Values estimated by a neural network

When Ba8Ag5Rh5Pb3Au in I-4, tetragonal is calculated with ML-r2SCAN, the absorption of a small sphere in water (700 to 1350 nm) is 6.31 μm²/μm³. When Co2PdSe6 in C2/m, monoclinic is calculated with ML-r²SCAN+rVV10, the absorption of a small sphere in water (700 to 1350 nm) is 5.32 μm²/μm³. We ran ML-r2SCAN on Yb2Pt3Al4Sb in F-43m and found that its absorption of a small sphere in water (700 to 1350 nm) is 5.79 μm²/μm³. We ran ML-r2SCAN on La2Ni3Cu4 in Fmmm and found that its absorption of a small sphere in water (700 to 1350 nm) is 4.47 μm²/μm³. We ran ML-r2SCAN on Zr6VSe2 in P-62m, hexagonal and found that its absorption of a small sphere in water (700 to 1350 nm) is 3.86 μm²/μm³. We ran ML-r2SCAN on TaPt3Ni2 in Fmm2, orthorhombic and found that its absorption of a small sphere in water (700 to 1350 nm) is 3.80 μm²/μm³. When FeScN2 in P6_3/mmc, hexagonal is calculated with ML-r2SCAN, the absorption of a small sphere in water (700 to 1350 nm) is 6.22 μm²/μm³. We ran ML-r2SCAN on RhPt2Sn2 in P2_1/m, monoclinic and found that its absorption of a small sphere in water (700 to 1350 nm) is 5.02 μm²/μm³. When Sc2PdAu3Ga2 in P3m1, trigonal is calculated with ML-r2SCAN, the absorption of a small sphere in water (700 to 1350 nm) is 7.10 μm²/μm³. We ran ML-r2SCAN on Ti6GeAl5 in Cmmm, orthorhombic and found that its absorption of a small sphere in water (700 to 1350 nm) is 6.11 μm²/μm³. When Mg4Sc2AgPd3Au2 in Cm, monoclinic is calculated with ML-r2SCAN, the absorption of a small sphere in water (700 to 1350 nm) is 4.53 μm²/μm³. When Cu2Ge3Al3 in C2/m, monoclinic is calculated with ML-r2SCAN, the absorption of a small sphere in water (700 to 1350 nm) is 4.19 μm²/μm³. When Y2Pd3Al4 in C2/m, monoclinic is calculated with ML-r2SCAN, the absorption of a small sphere in water (700 to 1350 nm) is 4.92 μm²/μm³. We ran ML-r2SCAN on Ca2PdZn3In4 in P-4m2 and found that its absorption of a small sphere in water (700 to 1350 nm) is 4.53 μm²/μm³. When Hf3RhGa3 in Cmcm, orthorhombic is calculated with ML-r2SCAN, the absorption of a small sphere in water (700 to 1350 nm) is 5.56 μm²/μm³. We ran ML-r2SCAN on Y2Pd4GaSn3 in P-4m2, tetragonal and found that its absorption of a small sphere in water (700 to 1350 nm) is 6.28 μm²/μm³. When MgAgAuGa in Pm-3m, cubic is calculated with ML-r2SCAN, the absorption of a small sphere in water (700 to 1350 nm) is 3.36 μm²/μm³. We ran ML-r2SCAN on SrAg2Ga in R-3m, rhombohedral and found that its absorption of a small sphere in water (700 to 1350 nm) is 4.02 μm²/μm³. When La3YIn12 in P4/mmm, tetragonal is calculated with ML-r2SCAN, the absorption of a small sphere in water (700 to 1350 nm) is 3.34 μm²/μm³. When PdNb5Sb in P4/mmm, tetragonal is calculated with ML-r2SCAN, the absorption of a small sphere in water (700 to 1350 nm) is 3.57 μm²/μm³. When Sr4CaAl2Pt2Au2 in P-62m, hexagonal is calculated with ML-r2SCAN, the absorption of a small sphere in water (700 to 1350 nm) is 6.90 μm²/μm³. When Zr3C in R3, rhombohedral is calculated with ML-r2SCAN, the absorption of a small sphere in water (700 to 1350 nm) is 5.85 μm²/μm³. When TiRuIrPt in Pmmm, orthorhombic is calculated with ML-r2SCAN, the absorption of a small sphere in water (700 to 1350 nm) is 3.65 μm²/μm³. When MgCu5As in P4/mmm is calculated with ML-r2SCAN, the absorption of a small sphere in water (700 to 1350 nm) is 3.68 μm²/μm³. When Si3Ir5Pt10Rh2 in C2/m, monoclinic is calculated with ML-r2SCAN, the absorption of a small sphere in water (700 to 1350 nm) is 2.83 μm²/μm³. When Ca2MgAg in P4/mmm, tetragonal is calculated with ML-r2SCAN, the absorption of a small sphere in water (700 to 1350 nm) is 6.53 μm²/μm³. We ran ML-r2SCAN on Zn3Al8 in Immm and found that its absorption of a small sphere in water (700 to 1350 nm) is 1.52 μm²/μm³. When Ba2Ti9Zn4Ag4Sn3 in R-3, rhombohedral is calculated with ML-r2SCAN, the absorption of a small sphere in water (700 to 1350 nm) is 4.77 μm²/μm³. We ran ML-r2SCAN on Ca2MgGe3Al4 in P-4m2, tetragonal and found that its absorption of a small sphere in water (700 to 1350 nm) is 5.33 μm²/μm³. We ran ML-r2SCAN on SrAu6Al4 in P-6m2, hexagonal and found that its absorption of a small sphere in water (700 to 1350 nm) is 3.22 μm²/μm³. When La4Rh7P6 in Im-3m is calculated with ML-r2SCAN, the absorption of a small sphere in water (700 to 1350 nm) is 5.75 μm²/μm³. We ran ML-r2SCAN on Mg2Sb3 in R-3c, rhombohedral and found that its absorption of a small sphere in water (700 to 1350 nm) is 4.17 μm²/μm³.